Estimates for ideal, clean interfaces

| formula | method | remark | work of separation [J/m²] |
|---|---|---|---|
| Pmmn Cu3Al(100) on Pnma BaCl2(001) | ML-predicted r²SCAN+rVV10 | this method failed a lab check: work of separation | 0.46 |
| Pnma Ni3B(001) on I4/mcm Nb5Si3(100) | ML-predicted r²SCAN+rVV10 | - | 4.76 |
| Mo(110)/NiSi₃P₄(102) interface | ML-predicted r²SCAN+rVV10 | this method failed a lab check: work of separation | 3.27 |
| Fm-3m VN(100) on Fm-3m Ag(111) | ML-predicted r²SCAN+rVV10 | - | 1.28 |